{"formula": "Sr3FePtO6", "sg": "R-3c, #167", "case": "(11-20)-oriented surface", "xc": "ML-r²SCAN", "E_vac − E_VBM [eV]": 2.3}
{"formula": "SrAl16Ga2Ag12", "sg": "Pm, #6", "xc": "ML-r²SCAN", "plasma frequency [eV]": 4.3}
{"formula": "HfCoGe", "sg": "Pnma, #62", "case": "(001)-oriented surface", "xc": "ML-r²SCAN", "work function Φ [eV]": 4.2}
{"formula": "C10H18P4O6", "sg": "P-1, #2", "xc": "ML-r2SCAN+rVV10", "valence-band hole effective mass [m0]": 6}
{"formula": "La8Sc2Cu4Ge4Pd", "sg": "P4mm", "xc": "ML-r²SCAN", "bulk modulus [GPa]": 61}
{"formula": "Pd2Sc2O7", "sg": "Fd-3m, #227", "xc": "ML-r²SCAN", "formation energy per atom [eV per atom]": -2.1}
{"formula": "Li2Hg2SnO5", "sg": "P-1, #2", "xc": "ML-r2SCAN+rVV10", "formation energy per atom [eV per atom]": -1.4}
{"formula": "Sr4AuSn", "sg": "C2/c, #15", "xc": "ML-r²SCAN", "plasma frequency [eV]": 2.0}